Rough figures, taken from calculations and perturbed at random

compound, symmetry, system, functional, binding energy of the complex for Si_Hf (q = 0) + Ti_Hf (q = 0) -> (Si_Hf–Ti_Hf) (q = 0) (> 0 is attractive) [eV]
o-hafnium(IV) oxide, Pca21, Ti at the Hf position paired with Si at the Hf position, approximate HSE06, 0.63